Estimated by a model fitted to DFT

{"compound": "IrSi(101)/KPrO₂(101̄4) interface", "method": "ML-r²SCAN+rVV10", "remark": "this method failed a lab check: work of separation", "work of separation [J/m²]": 1.04}
{"compound": "TiC(100)/ZnAl₂Te₄(100) interface", "method": "ML-r²SCAN+rVV10", "remark": "this method failed a lab check: work of separation", "work of separation [J/m²]": 0.3}
{"compound": "La(111) on MoO3(100) (molybdite structure)", "method": "ML-r²SCAN+rVV10", "remark": "this method failed a lab check: a work of adhesion's change between two substrates", "work of separation [J/m²]": 4.78}
{"compound": "Zn₃Mo₂O₉(102̄)/cubic C(100) interface", "method": "ML-r²SCAN+rVV10", "work of separation [J/m²]": 1}
{"compound": "Pm-3m ZrRh3(111) on Pm-3m HoRh(111)", "method": "ML-r²SCAN+rVV10", "work of separation [J/m²]": 3.61}
{"compound": "Fm-3m NaBr(110) on Fd-3m Ca2Ta2O7(110)", "method": "ML-r²SCAN+rVV10", "work of separation [J/m²]": 0.39}
{"compound": "HoTl(111)/YZn(110) interface", "method": "ML-r²SCAN+rVV10", "work of separation [J/m²]": 2.04}
{"compound": "P21/m HfSe3(001) on C2/c SrAl4O7(100)", "method": "ML-r²SCAN+rVV10", "work of separation [J/m²]": 0.3}
{"compound": "YB₂(112̄0)/Cu₁₅Si₄(110) interface", "method": "ML-r²SCAN+rVV10", "work of separation [J/m²]": 3.34}
{"compound": "P63/mmc Zr2InN(0001) on P63/mmc Sr(0001)", "method": "ML-r²SCAN+rVV10", "work of separation [J/m²]": 1.84}
{"compound": "Nb(110)/CaPtF₆(011̄2) interface", "method": "ML-r²SCAN+rVV10", "remark": "this method failed a lab check: work of separation", "work of separation [J/m²]": 4.73}
{"compound": "C2/c Pd5B2(201) on I-42d CuBS2(103)", "method": "ML-r²SCAN+rVV10", "remark": "this method failed a lab check: work of separation", "work of separation [J/m²]": 1.9}
{"compound": "RuB₂(110) (ruthenium diboride structure)/NiAl(110) interface", "method": "ML-r²SCAN+rVV10", "remark": "this method has passed no lab check, and failed one on pairs that react", "work of separation [J/m²]": 3.49}
{"compound": "ZrSi(001)/Ag₂F(011̄1) interface", "method": "ML-r²SCAN+rVV10", "work of separation [J/m²]": 2.3}
{"compound": "YB₁₂(100)/Na₄OI₂(001) interface", "method": "ML-r²SCAN+rVV10", "remark": "this method failed a lab check: work of separation", "work of separation [J/m²]": 0.31}
{"compound": "TlCl(110)/ScVO₄(101) interface", "method": "ML-r²SCAN+rVV10", "work of separation [J/m²]": 0.84}